Calculated results with some random noise added

approximate HSE06 gives a nearest-neighbor pair of a Ti atom occupying a Si site and a Mg_Si substitution in 4H-SiC an energy released by the reaction Mg_Si(-1) + Ti_Si(0) → Mg_Si–Ti_Si(-1) of 0.37 eV.
approximate HSE06 gives a complex of the V_Ga defect and an empty O lattice site at nearest-neighbour separation in InGaZnO4 [P2/m] (an ordered alloy) (remark: the host may rearrange around v_Ga(0); v_Ga can rearrange into a lower defect) a binding energy (positive if they attract) (Fermi level at mid-gap) of 2.57 eV.
approximate HSE06 predicts that the B-on-Al substitution next to the O-on-N substitution in wurtzite AlN has a charge-conserving binding energy for B_Al(0) + O_N(0) → B_Al–O_N(0) of 1.53 eV.
approximate HSE06 gives S on N's site next to interstitial F in wurtzite GaN (remark: the host may rearrange around S_N–F_i(+2); F_i can rearrange into a lower defect) an equilibrium binding energy at the valence band's top of -0.19 eV.
approximate HSE06 gives the Mg-on-Al substitution and a vacancy left by a missing O atom on neighbouring sites in theta-Al2O3 a Fermi-level-dependent binding energy at the valence band's top of 0.81 eV.
approximate HSE06 gives a Ti_Hf substitution next to an extra, interstitial H atom in o-HfO2 [Pca21] a complex binding energy, Ti_Hf(-1) + H_i(-1) → Ti_Hf–H_i(-2) of -0.03 eV.
approximate HSE06 predicts that the Zr_Ga-H_i complex in β-Ga2O3 has an energy gain upon Zr_Ga(+1) + H_i(+1) → Zr_Ga–H_i(+2) of -0.81 eV.
approximate HSE06 predicts that the 1NN complex of B substituting for Si with a single Si atom replacing Hf in HfSiO4 [I41/amd] has a binding energy (positive if they attract) (B_Si(-1) + Si_Hf(-1) → B_Si–Si_Hf(-2)) of 0.5 eV.
approximate HSE06 predicts that a single N atom replacing O adjacent to Al substituting for Zr in monoclinic ZrO2 has a defect-pair binding energy for Al_Zr(-1) + N_O(+4) → Al_Zr–N_O(+3) of 3.06 eV.
approximate HSE06 predicts that the As_Ga-Si_Ga pair in cubic GaAs has a binding energy associated with As_Ga(0) + Si_Ga(+1) → As_Ga–Si_Ga(+1) of 0.56 eV.